B2Se2S (space group Imm2, No. 44), (1 3 0) surface by ML-r2SCAN => ionization energy 5.74 eV